Estimated by a model fitted to DFT

Crystal; Symmetry; Case; Method; Remark; Result
molybdenite (MoS2); P63/mmc; complex of Sc replacing a Mo atom and a Mo vacancy; ML-predicted HSE06; shallow levels aren't counted; transition level above valence band (-2/-3) 0.95 eV
wurtzite BeO; -; first-neighbour pair formed by Ge substituting for Be and one Co atom in an interstitial position; ML-predicted HSE06; shallow levels aren't counted; transition level above valence band (+4/+3) 2.61 eV
zinc-blende ZnSe; -; complex of substitutional Ti on the Zn site and a single S atom replacing Se at nearest-neighbour separation; surrogate HSE06; shallow levels aren't counted; transition level above valence band (+2/+1) 0.87 eV
bixbyite Y2O3; -; Si on Y's site next to interstitial Co; ML-HSE06; shallow levels aren't counted; +1/0 ionization level above the VBM 4.33 eV